Predictions of a model fitted to DFT for real and hypothetical materials (not first-principles results).

ML-r²SCAN+rVV10 with HSE06 band edges run on F-43m SiC(111)B on P63/mmc WSe2(0001) finished: valence offset (film less substrate) = -0.21 eV
ML-DFT (r2SCAN) run on Zn [No. 194], Si at infinite dilution finished: heat of solution from its element = 0.77 eV